Properties predicted by machine learning for possibly hypothetical materials (not first-principles results).

We ran ML-DFT-r2SCAN on the (0001) surface of Ba3Ir2O9 in R-3m and found that its ionization potential (IP) is 4.4 eV.
We ran ML-r2SCAN+rVV10 on the CdIn4P4Te (11-20) surface in R3m, no. 160 and found that its ionization potential (IP) is 5.3 eV.
When the Be3Te2S (11-20) surface in P3m1, no. 156 is calculated with ML-r2SCAN+rVV10, the ionization potential (IP) is 5.6 eV.
We ran ML-DFT-r2SCAN on the Tm3GaO6 (100) surface in Cmc2_1, no. 36 (remark: 4f levels left out) and found that its ionization potential (IP) is 5.3 eV.
When the ordered Si0.5Ge0.5 (10-1) surface in P2_1/m, no. 11 is calculated with ML-DFT-r2SCAN, the ionization potential (IP) is 4.9 eV.
We ran ML-r2SCAN+D4 on the Rb2As3 (010) surface in Fmmm, no. 69 and found that its ionization potential (IP) is 2.3 eV.
We ran ML-DFT-r2SCAN on the chalcopyrite MgSnP2 (101) surface and found that its ionization potential (IP) is 5.0 eV.
When the (01-12) surface of LaYTeO6 in R3m is calculated with ML-r2SCAN+rVV10, the ionization potential (IP) is 6.0 eV.
We ran ML-DFT-r2SCAN on the Na3Ga3Sn2GeAs6 (10-2) surface in P2_1/c, no. 14 and found that its ionization potential (IP) is 4.0 eV.
We ran ML-r2SCAN+rVV10 on the Tl2HfO3 (331) surface in F-43m, no. 216 and found that its ionization potential (IP) is 5.3 eV.
We ran ML-r2SCAN+rVV10 on the (110) surface of CdZnSi2As4 in I-42m and found that its ionization potential (IP) is 5.2 eV.
When the Na2Li2In2O5 (010) surface in Cmcm, no. 63 is calculated with ML-DFT-r2SCAN, the ionization potential (IP) is 4.1 eV.
We ran ML-r2SCAN+rVV10 on the NaInO2 (100) surface in I4_1/amd, no. 141 and found that its ionization potential (IP) is 5.1 eV.
We ran ML-r2SCAN+rVV10 on the Cs9PTe3 (111) surface in Pm-3m, no. 221 and found that its ionization potential (IP) is 1.8 eV.
When the LiCaMgBS4 (010) surface in Pc, no. 7 is calculated with ML-DFT-r2SCAN, the ionization potential (IP) is 6.0 eV.
We ran ML-DFT-r2SCAN on the ordered SrSe0.8S0.2 (310) surface in P4_2/mnm, no. 136 and found that its ionization potential (IP) is 4.7 eV.
When the (01-15) surface of Hg2BeTe2S in R3 is calculated with ML-r2SCAN+rVV10, the ionization potential (IP) is 5.4 eV.
When the MnSn2O6 (010) surface in Pbcn, no. 60 is calculated with ML-r2SCAN+U, the ionization potential (IP) is 7.5 eV.
We ran ML-r2SCAN+U+rVV10 on a (0001) slab of Cr9Si2O15(GeH3)2(BO3) in P-1, no. 2 and found that its ionization potential (IP) is 5.3 eV.
We ran ML-DFT-r2SCAN on the CoCr2Se3S (010) surface in Cm, no. 8 and found that its ionization potential (IP) is 5.5 eV.
When the AgCdInSe3 (100) surface in P-43m, no. 215 is calculated with ML-r2SCAN+rVV10, the ionization potential (IP) is 5.6 eV.
We ran ML-DFT-r2SCAN on the SmAgUO5 (11-3) surface in P2_1/c, no. 14 (remark: 4f levels left out) and found that its ionization potential (IP) is 5.8 eV.
When the Li6LaAs3 (11-20) surface in P321, no. 150 is calculated with ML-DFT-r2SCAN, the ionization potential (IP) is 3.5 eV.
We ran ML-DFT-r2SCAN on the GaOsO4 (101) surface in C2/m, no. 12 and found that its ionization potential (IP) is 6.2 eV.